Calculated results with some random noise added

{"formula": "monoclinic hafnium dioxide", "case": "defect pair of titanium incorporated on the hafnium sublattice and zirconium incorporated on the hafnium sublattice", "xc": "approximate HSE06", "binding energy (positive if they attract) (Fermi level at the conduction band's bottom) [eV]": 0.1}